Surrogate-model predictions

Crystal	Theory	Remark	Work per unit area to separate the interface into two free surfaces [J/m²]
P-43m Cu3TaS4(110) on R-3c Ga2O3(01-12)	surrogate r²SCAN+rVV10	-	0.74
Cmc21 Cs2S3(110) on C2/m As2Te3(100)	surrogate r²SCAN+rVV10	-	0.2
Ti2InN(0001) grown on BiOBr(001)	surrogate r²SCAN+rVV10	this method failed a lab check: work of separation	1.63
HgF2(111) grown on Si(111)	surrogate r²SCAN+rVV10	-	2.85